Estimated by a model fitted to DFT

Compound	Space group	Case	Theory	Remark	Result
GaN	-	Ni interstitial [+1], wurtzite	ML-predicted r2SCAN	-	rate-limiting migration barrier 0.82 eV
Al2O3	C2/m	interstitial Ru diffusion, θ-phase, charge +2	estimated HSE06	-	long-range migration barrier 1.3 eV
Si2N2O	Cmc21	substitutional P on the Si site directly beside one Cd atom in place of a host Si atom	estimated HSE06	shallow levels aren't counted	-1/-3 thermodynamic level (from VBM) 5.84 eV
4H-SiC	-	F_i-N_i pair	estimated HSE06	shallow levels aren't counted	(+1/0) level measured from the valence band maximum 0.92 eV
zinc-blende ZnTe	-	nearest-neighbor pair of a K atom at an interstitial site and a Se_Te substitution	ML-predicted HSE06	-	binding energy associated with Se_Te(0) + K_i(+1) → Se_Te–K_i(+1) 0.09 eV
InGaZnO4	P2/m	Mn on Zn's site next to N on O's site, an ordered alloy	ML-predicted HSE06	-	stabilization energy of the pair in Mn_Zn(0) + N_O(0) → Mn_Zn–N_O(0) 0.18 eV
HfO2	Pca21	interstitial Hf atom with one Si atom in place of a host Hf atom as its nearest neighbour	estimated HSE06	-	pair binding energy at total charge -3 1.88 eV
bixbyite In2O3	Ia-3	Cl occupying one O site with Li on the In sublattice as its nearest neighbour	ML-predicted HSE06	shallow levels aren't counted	transition level for 0/-1 relative to the VBM 0.9 eV
BAs	F-43m	H migration by the interstitial mechanism, zinc-blende, charge +1	ML-predicted HSE06	-	migration barrier 0.61 eV
rutile GeO2	-	Sb occupying one Ge site with substitutional K on the Ge site as its nearest neighbour	ML-predicted HSE06	shallow levels aren't counted	CBM-referenced depth of ε(+1/0) 3.12 eV
A-type La2O3	-	interstitial H beside substitutional Fe on the La sublattice	surrogate HSE06	-	neutral complex dissociation energy 2.95 eV
litharge-type SnO	-	nearest-neighbor pair of substitutional Zr on the Sn sublattice and P at a Sn site	surrogate HSE06	-	binding energy with pair and constituents neutral 0.17 eV
monoclinic ZrO2	-	complex of a Cl atom occupying an O site and Zn on the Zr site	ML-predicted HSE06	-	binding energy for Cl_O(+3) + Zn_Zr(+1) → Cl_O–Zn_Zr(+4) 1.71 eV
wurtzite BeO	-	B on the Be sublattice immediately neighbouring La on the Be sublattice	estimated HSE06	-	binding energy (attraction positive) for B_Be(-3) + La_Be(-1) → B_Be–La_Be(-4) 2.46 eV
β-Si3N4	P63/m	complex of substitutional Mg on the Si sublattice and Zr on the Si site	estimated HSE06	shallow levels aren't counted	depth of the -1/-2 level below the CBM 4.26 eV
GaP	F-43m	interstitial zirconium diffusion, zinc-blende, charge +1	ML-r2SCAN	-	migration enthalpy 1.85 eV
diamond	-	1NN complex of As occupying one C site with Cr at a site normally held by C	estimated HSE06	shallow levels aren't counted	transition level above valence band (0/-1) 3.98 eV
hexagonal BN	-	complex of substitutional Se on the N sublattice and a Cr_i interstitial	estimated HSE06	-	binding energy (positive if they attract) (Se_N(0) + Cr_i(-1) → Se_N–Cr_i(-1)) 1.84 eV
wurtzite AlN	P63mc	Te-on-N substitution and the V_Al defect on neighbouring sites	ML-predicted HSE06	-	binding energy (positive if they attract) (between neutral defects) 8.11 eV
alpha-quartz SiO2	P3221	nearest-neighbor pair of a C atom at an interstitial site and a Hf atom occupying a Si site	estimated HSE06	shallow levels aren't counted	-1/-2 charge-state transition energy above the VBM 5.64 eV
WSe2	-	Br interstitial, q = +1, bulk 2H	surrogate HSE06	-	hopping barrier for long-range diffusion 0.88 eV
bixbyite Y2O3	-	magnesium on the yttrium site beside copper replacing an yttrium atom	estimated HSE06	shallow levels aren't counted	energy of the 0/-1 transition below the conduction band bottom 4.33 eV
Sc2O3	Ia-3	interstitial bromine diffusion, bixbyite, charge +1	ML-predicted r2SCAN	-	kinetic barrier to long-range diffusion 1.41 eV
ZrSiO4	I41/amd	Nb on Zr's site next to a vacancy of Si	ML-estimated HSE06	-	defect-pair binding energy for Nb_Zr(+1) + v_Si(-1) → Nb_Zr–v_Si(0) 1.2 eV